Estimated by a model fitted to DFT

We ran ML-predicted r2SCAN+rVV10 on hexagonal YGa2(11-20)/trigonal Sb2Te(0001) and found that its W_sep is 1.11 J/m².
When orthorhombic Sr2Sn(001)/rhombohedral MnTiO3(01-12) is calculated with ML-predicted r2SCAN+rVV10, the W_sep is 1.18 J/m².
We ran ML-predicted r2SCAN+rVV10 on Zr(0001) on B-ended ScB2(0001) (aluminium diboride structure) (remark: this method has passed no lab check, and failed one on pairs that react) and found that its W_sep is 7.86 J/m².
When Re(0001) on MoSi2(101) (molybdenum disilicide structure) is calculated with ML-predicted r2SCAN+rVV10 (remark: this method has passed no lab check, and failed one on pairs that react), the W_sep is 4.57 J/m².